ML-r²SCAN predicts that Cu2InGe in P21/m has an E_form of 0.0 eV per atom.
ML-r²SCAN gives the (116) surface of Mg2TaSnN in I41/amd a work function φ of 3.8 eV.
ML-r²SCAN predicts that Ba4La2Ti3Ta2O18 in R-3m has an effective mass (holes) of 3.0 mₑ.
ML-r²SCAN gives CoNi on an amorphous zirconia substrate, with 4.5 interfacial O atoms per nm² (remark: a learned potential made the glass; this method failed a lab check) an EWF of 5.0 eV.